Read every value below as a machine-learned estimate of what the stated method would give, not as a calculation or measurement. Some random noise has been added.

Using estimated r2SCAN, we find that the dopant segregation energy for As occupying one Si site at the boundary between Si(110) and a film of NbH2 (remark: an idealized interface) is -1.0 eV.
Our estimated HSE06 estimate of the binding energy (drop in energy from two distant neutral defects to one neutral pair) for an extra Pd atom between lattice sites adjacent to a single Mn interstitial in bulk 2H-MoS2 is 1.5 eV.
For an extra Ta atom between lattice sites and substitutional W on the Si site on neighbouring sites in SiGe, ordered as zinc blende (the real alloy is random), the pairing energy (isolated neutral defects minus neutral pair, positive if bound) expected from estimated HSE06 is 2.3 eV.
With exchange and correlation described by estimated HSE06, the binding energy (energy released when two neutral defects form a neutral pair) for a single Pt interstitial and Cu at an interstitial site in adjacent positions in the HfSiO4 (I41/amd) lattice is about 1.3 eV.
The entry for a defect pair in silicon with a single S interstitial next to substitutional As records the estimated HSE06 neutral-pair binding energy (positive when the pair is more stable than its separate neutral parts) as 0.6 eV.
The table lists the estimated r2SCAN relaxed interfacial work of separation for RuAl(110) bonded to Sr-ended orthorhombic perovskite-type SrHfO3(101) with 0.40 ML of Si in between (remark: not checked against measurements) as 1.9 J/m².
Estimated r2SCAN predicts the relaxed work of adhesion for La(111) bonded to B-ended ZrB2(0001) (aluminium diboride structure) with F impurities at 5.1e14 cm⁻² in between (remark: not checked against measurements) to be about 3.6 J/m2.
For a substitutional Zn atom at an interface site in the Zr5Ge3 (Mn5Si3 type)/Si(111) stack (remark: an idealized interface), the estimated r2SCAN dopant segregation energy is -1.7 eV.
